Values estimated by a neural network for known or invented materials (not calculations).

Q: What does ML-r²SCAN give for magnesium barium oxide (MgBa3O4) [P3m1]?
A: The lattice contribution to the thermal conductivity at 300 K (directional average, single isotope per element, r2SCAN + BTE) is 2.12 W/m·K.

Q: What does ML-DD-RSH-CAM give for a substitutional phosphorus impurity at the sulfur site in barium trisulfide (BaS3) [P212121] (remark: further charges may be stable)?
A: The ε(+/0) − Ev is 0.66 eV.

Q: What does ML-r²SCAN give for tantalum cadmium copper carbide (Ta2CdCu2C) [P-1]?
A: The formation energy from the elements is -0.21 eV atom⁻¹.

Q: What does ML-r2SCAN+rVV10 give for the (102) surface of MgGa2SnAs4 [I-42m]?
A: The VBM depth below vacuum is 5.23 eV.

Q: What does ML-r²SCAN give for Au5Ge2As3 [P-1]?
A: The resistivity ρ at 300 K is 56 μΩ cm.

Task: estimate the ML-r²SCAN result for an amorphous SiO2/HfO2 gate stack with UO_x dipole layer (remark: a learned potential made the glass; this method failed a lab check; the HfO2 is largely crystalline).
Answer: Vth change -0.257 V

Q: What does ML-r²SCAN give for intermetallic VCu2Au8 [C2/m]?
A: The plasma energy is 3.42 eV.

Task: estimate the ML-r²SCAN result for Ba3Pd4H2 [C2/c].
Answer: shear modulus 17.2 GPa

Task: estimate the ML-r2SCAN with HSE06 band edges result for a substitutional carbon impurity at the phosphorus site in BeSnAsP [I212121] (growth conditions giving the lowest defect formation energy) (remark: further charges may be stable).
Answer: formation energy for EF in the middle of the band gap 2.13 eV

Task: estimate the ML-r²SCAN result for the (11-1) surface of Sr2NiUO6 [P21/c].
Answer: VBM depth below vacuum 4.68 eV

Task: estimate the ML-r2SCAN with HSE06 band edges result for Zn on Sc's site in ZnSc2S4 [Fd-3m] (remark: further charges may be stable).
Answer: ε(+/0) − Ev 0.19 eV

Task: estimate the ML-r2SCAN+U result for the (11-1) surface plane of magnesium titanium oxide (MgTi8O16) [P1] (from the bulk band edges).
Answer: VBM depth below vacuum 4.24 eV